HgCd2Se2S in Cmc21 | ML-r2SCAN+rVV10 | band gap pressure coefficient: 35 meV/GPa
BaCaPdO3 in Imm2 | ML-DFT-r2SCAN | band gap pressure coefficient: 6 meV/GPa
C11H12Cl3N2O2PS in P-1 | ML-r2SCAN+rVV10 | band gap pressure coefficient: -77 meV/GPa
NaCrSbO6 in P42nm | ML-r2SCAN+U | band gap pressure coefficient: 16 meV/GPa
LiLa2TaNb2O11 in P21/c | ML-DFT-r2SCAN | band gap pressure coefficient: 1 meV/GPa
Ba2Ag(VO4)2 in C2/m | ML-DFT-r2SCAN | band gap pressure coefficient: 2 meV/GPa
AuScS2 in P63/mmc | ML-DFT-r2SCAN | band gap pressure coefficient: -47 meV/GPa
CsNd2CuSe4 in Cmcm | ML-r2SCAN+rVV10 (remark: 4f levels left out) | band gap pressure coefficient: -41 meV/GPa
ScRhO3 in R-3 | ML-DFT-r2SCAN | band gap pressure coefficient: 9 meV/GPa
Ba3Sr2CaO6 in C2/m | ML-DFT-r2SCAN | band gap pressure coefficient: -23 meV/GPa
RaSiO3 in P212121 | ML-DFT-r2SCAN | band gap pressure coefficient: 105 meV/GPa
KPrSe2 in R-3m | ML-r2SCAN+rVV10 (remark: 4f levels left out) | band gap pressure coefficient: -58 meV/GPa